Estimates for ideal, clean interfaces

formula	functional	remark	ideal work of separation [J m-2]
Pm-3m NbIr3(110) on P42/mnm MgF2(100)	ML-r²SCAN+rVV10	this method failed a lab check: work of separation	0.82
Pa-3 CuS2(100) on Pm-3n Nb3Sn(100)	ML-r²SCAN+rVV10	-	3.78
Pm-3m PrB6(111) on I4/mcm Ta2Ni(211)	ML-r²SCAN+rVV10	-	3.61
P42/mnm RuO2(110) on Ccce AuSn4(010)	ML-r²SCAN+rVV10	-	1.88
film of HfTe2(0001) [P-3m1] on Ag2F(10-10) [P-3m1]	ML-r²SCAN+rVV10	-	0.66
film of SrO(100) [Fm-3m] on SrCaGe(001) [Pnma]	ML-r²SCAN+rVV10	-	0.64
film of V6Si5(010) [Ibam] on RbI(100) [Fm-3m]	ML-r²SCAN+rVV10	this method failed a lab check: work of separation	0.38
film of LaScO3(001) [Pnma] on NdS2(100) [P21/c]	ML-r²SCAN+rVV10	-	1.15
film of CaWO4(001) [I41/a] on Gd3NbO7(010) [Cmcm]	ML-r²SCAN+rVV10	-	1.43
film of TiSe(10-10) [P63/mmc] on ZrRh3(100) [Pm-3m]	ML-r²SCAN+rVV10	-	3.01
film of PrCd(110) [Pm-3m] on WO3(001) [P4/nmm]	ML-r²SCAN+rVV10	this method failed a lab check: work of separation	2.46
film of Zn(10-10) [P63/mmc] on BaTe3(101) [P-421m]	ML-r²SCAN+rVV10	this method failed a lab check: work of separation	0.65
film of LaZn5(10-10) [P6/mmm] on Fe3Al2Si4(001) [Cmcm]	ML-r²SCAN+rVV10	-	2.89
Pnnm PtGe2(101) on I41/amd YSi2(001)	ML-r²SCAN+rVV10	-	2.02
film of LuIr2(111) [Fd-3m] on InF3(0001) [R-3c]	ML-r²SCAN+rVV10	this method failed a lab check: work of separation	2.64
film of CaPdF6(01-12) [R-3] on GaN(11-20) [P63mc]	ML-r²SCAN+rVV10	-	1.38
film of LaCuOSe(101) [P4/nmm] on Y6WO12(10-11) [R-3]	ML-r²SCAN+rVV10	-	1.4
film of Cu2CdGeTe4(001) [I-42m] on Ba2In2O5(100) [Ima2]	ML-r²SCAN+rVV10	-	2.01
R-3m Ti8C5(01-12) on Pm-3m LuMg(100)	ML-r²SCAN+rVV10	-	2.25
film of Pd4S(100) [P-421c] on SmRh(111) [Pm-3m]	ML-r²SCAN+rVV10	-	3.56
film of Cr2AlC(0001) [P63/mmc] on Mo5Si3(101) [I4/mcm]	ML-r²SCAN+rVV10	-	5.35
film of Hf5Si3(10-11) [P63/mcm] on RbHoS2(10-14) [R-3m]	ML-r²SCAN+rVV10	this method failed a lab check: work of separation	1.46
I4/mmm La2BiO2(101) on Fm-3m ScSb(100)	ML-r²SCAN+rVV10	-	0.87
film of GeTe(100) [Fm-3m] on ZnS(110) [F-43m]	ML-r²SCAN+rVV10	-	0.28
film of Hf2Si(001) [I4/mcm] on TaIr3(111) [Pm-3m]	ML-r²SCAN+rVV10	-	5.1
P21/m Bi2In4S9(001) on R-3m SmSI(0001)	ML-r²SCAN+rVV10	-	0.2
film of Ti2C(111) [Fd-3m] on Ge(111) [Fd-3m]	ML-r²SCAN+rVV10	this method failed a lab check: work of separation	3.52
film of PbS(100) [Fm-3m] on KHoS2(10-14) [R-3m]	ML-r²SCAN+rVV10	-	0.89
film of V3S(110) [I-42m] on NaI(100) [Fm-3m]	ML-r²SCAN+rVV10	this method failed a lab check: work of separation	0.52
film of BaSiF6(11-20) [R-3m] on Ba2ZnN2(101) [I4/mmm]	ML-r²SCAN+rVV10	-	0.41
film of TiTe2(0001) [P-3m1] on Ag(111) [Fm-3m]	ML-r²SCAN+rVV10	-	1
film of BaO2(001) [I4/mmm] on Ba2CaWO6(110) [I4/m]	ML-r²SCAN+rVV10	-	0.63